A fitted model's guesses for real and hypothetical materials (not first-principles results)

ML-r2SCAN meta-GGA gives amorphous As50Al25V21Y4 oxynitride with 6% N (remark: a learned potential made the glass) a ΔEf of -2.4 eV atom⁻¹.
ML-r2SCAN meta-GGA gives amorphous Si0.52Sr0.41Al0.07O1.55 (remark: a learned potential made the glass) a ΔEf of -3.1 eV atom⁻¹.
ML-r2SCAN meta-GGA predicts that amorphous Si0.88Mg0.12O1.88 (remark: a learned potential made the glass) has a ΔEf of -2.9 eV atom⁻¹.
ML-r2SCAN+D3 gives amorphous Ge17Sb31Te35Se17 (remark: a learned potential made the glass) a ΔEf of 0.0 eV atom⁻¹.
ML-r2SCAN meta-GGA predicts that amorphous Al76Si12La12 oxide (remark: a learned potential made the glass) has a ΔEf of -3.2 eV atom⁻¹.
ML-r2SCAN meta-GGA gives amorphous magnesium silicon oxynitride (Si/(Mg+Si) = 0.47, N/(N+O) = 0.36) (remark: a learned potential made the glass) a ΔEf of -2.2 eV atom⁻¹.
ML-r2SCAN meta-GGA gives amorphous silicon yttrium magnesium oxynitride (Y/(Si+Y+Mg) = 0.09, Mg/(Si+Y+Mg) = 0.07, N/(N+O) = 0.37) (remark: a learned potential made the glass) a ΔEf of -2.2 eV atom⁻¹.
ML-r2SCAN+D3 predicts that amorphous Ge14Ga11Se75 (remark: a learned potential made the glass) has a ΔEf of -0.2 eV atom⁻¹.